NbCs$_3$F$_7$ in P3m1, Ba$_\text{Cs}$ center
functional: ML-HSE06
remark: further charges may be stable
(0/+) defect level above the top of the valence band: 2.34 eV

Hf3TiO8 in I-42m, interstitial Ti
functional: ML-HSE06
remark: further charges may be stable
(0/+) defect level above the top of the valence band: 4.29 eV

PtS$_2$ in R-3m, Cl$_\text{S}$ center
functional: ML-DD-RSH-CAM
remark: further charges may be stable
(0/+) defect level above the top of the valence band: 1.22 eV

ZnAl2S4 in I-4, Nd on Zn's site
functional: ML-r2SCAN+rVV10 with HSE06 band edges
remark: further charges may be stable; 4f levels left out
(0/+) defect level above the top of the valence band: 3.48 eV

Sr$_3$P$_{14}$ in P2$_1$/c, Se$_\text{P}$ center
functional: ML-DD-RSH-CAM
remark: further charges may be stable
(0/+) defect level above the top of the valence band: 1.77 eV

VAlO$_4$ in I4$_1$md, vanadium interstitial
functional: ML-DD-RSH-CAM
remark: further charges may be stable
(0/+) defect level above the top of the valence band: 2.18 eV

Al$_2$GeO$_5$ in Cmcm, Ge$_\text{i}$ center
functional: ML-r2SCAN with HSE06 band edges
remark: further charges may be stable
(0/+) defect level above the top of the valence band: 4.72 eV

Mn2FeO6 in P-31m, trigonal, Dy dopant on a Fe site
functional: ML-HSE06
remark: further charges may be stable; 4f levels left out
(0/+) defect level above the top of the valence band: 0.38 eV

TiO$_2$ in Pbcn, H$_\text{i}$ center
functional: ML-HSE06
remark: further charges may be stable
(0/+) defect level above the top of the valence band: 3.79 eV

Mg3Te2Se in Cc, I on Te's site
functional: ML-r2SCAN+rVV10 with HSE06 band edges
remark: further charges may be stable
(0/+) defect level above the top of the valence band: 3.18 eV

Ga$_4$ScNaS$_8$ in Fddd, Sc$_\text{Ga}$ center
functional: ML-HSE06
remark: further charges may be stable
(0/+) defect level above the top of the valence band: 0.27 eV

MoV$_7$Al$_{16}$S$_{32}$ in C2, Si$_\text{V}$ center
functional: ML-r2SCAN with HSE06 band edges
remark: further charges may be stable
(0/+) defect level above the top of the valence band: 1.19 eV

ordered Ga$_{0.5}$Al$_{0.5}$P in R3m, P$_\text{Al}$ center
functional: ML-r2SCAN with HSE06 band edges
remark: further charges may be stable
(0/+) defect level above the top of the valence band: 1.42 eV

BeSiAs$_2$ in I-42d, As$_\text{i}$ center
functional: ML-HSE06
remark: further charges may be stable
(0/+) defect level above the top of the valence band: 0.62 eV

CaGaAlSe4 in Ama2, Ca on Al's site
functional: ML-HSE06
remark: further charges may be stable
(0/+) defect level above the top of the valence band: 0.52 eV

SrY2O4 in Cmcm, Zr on Y's site
functional: ML-r2SCAN with HSE06 band edges
remark: further charges may be stable
(0/+) defect level above the top of the valence band: 4.36 eV

Nb$_2$RuO$_6$ in R3, N$_\text{O}$ center
functional: ML-r2SCAN with HSE06 band edges
remark: further charges may be stable
(0/+) defect level above the top of the valence band: 0.29 eV

Ta$_2$Bi$_2$SrO$_9$ in Cmc2$_1$, H$_\text{i}$ center
functional: ML-DD-RSH-CAM
remark: further charges may be stable
(0/+) defect level above the top of the valence band: 4.48 eV

WCu$_2$S$_4$ in I-42m, Ni$_\text{W}$ center
functional: ML-DD-RSH-CAM
remark: further charges may be stable
(0/+) defect level above the top of the valence band: 0.25 eV

CuAgBaSe$_2$ in Cmme, V$_\text{Ag}$ center
functional: ML-DD-RSH-CAM
remark: further charges may be stable
(0/+) defect level above the top of the valence band: 0.01 eV

CdNb$_2$Ca$_2$O$_8$ in Cc, P$_\text{O}$ center
functional: ML-DD-RSH-CAM
remark: further charges may be stable
(0/+) defect level above the top of the valence band: 3.93 eV

CdCu$_2$SiS$_4$ in I-42m, Co$_\text{Cu}$ center
functional: ML-HSE06
remark: further charges may be stable
(0/+) defect level above the top of the valence band: 1.31 eV

In$_2$Ge$_2$S$_3$ in R3m, Sn$_\text{Ge}$ center
functional: ML-HSE06
remark: further charges may be stable
(0/+) defect level above the top of the valence band: 0.03 eV

NdPS$_4$ in I4$_1$/acd, S$_\text{Nd}$ center
functional: ML-r2SCAN with HSE06 band edges
remark: further charges may be stable; 4f levels left out
(0/+) defect level above the top of the valence band: 1.04 eV

LiBa2ReN4 in P21/m, Al on Li's site
functional: ML-r2SCAN with HSE06 band edges
remark: further charges may be stable
(0/+) defect level above the top of the valence band: 2.75 eV

ordered In$_{0.5}$Ga$_{0.5}$P in R3m, Sn$_\text{In}$ center
functional: ML-r2SCAN with HSE06 band edges
remark: further charges may be stable
(0/+) defect level above the top of the valence band: 1.50 eV

WMg$_3$O$_6$ in R-3, H$_\text{i}$ center
functional: ML-r2SCAN with HSE06 band edges
remark: further charges may be stable
(0/+) defect level above the top of the valence band: 3.79 eV

CdCu$_2$GeTe$_2$S$_2$ in C2, In$_\text{Cd}$ center
functional: ML-HSE06
remark: further charges may be stable
(0/+) defect level above the top of the valence band: 1.02 eV

SrAl2As2O7 in R32, As on Al's site
functional: ML-r2SCAN with HSE06 band edges
remark: further charges may be stable
(0/+) defect level above the top of the valence band: 1.64 eV

K3IO5 in Cmcm, O vacancy
functional: ML-r2SCAN with HSE06 band edges
remark: further charges may be stable
(0/+) defect level above the top of the valence band: 1.44 eV

SnAl$_4$BaTe$_8$ in C2, Cr$_\text{Al}$ center
functional: ML-r2SCAN with HSE06 band edges
remark: further charges may be stable
(0/+) defect level above the top of the valence band: 0.37 eV

BaNbSbO6 in P-31c, N on O's site
functional: ML-r2SCAN with HSE06 band edges
remark: further charges may be stable
(0/+) defect level above the top of the valence band: 1.83 eV